Neural-network predictions for possibly hypothetical materials (not calculations)

At the ML-r2SCAN+rVV10 level, Si₀.₅₂Mg₀.₂B₀.₁₄Ca₀.₁₄O₁.₀₆N₀.₃₅₃ glass (remark: a learned potential made the glass) shows an average coordination number of the cations of 4.29. At the ML-r2SCAN+rVV10 level, 76.5ZrO₂–12.3Al₂O₃–11.1Sc₂O₃ glass (mol%) (remark: a learned potential made the glass) shows an average coordination number of the cations of 6.07.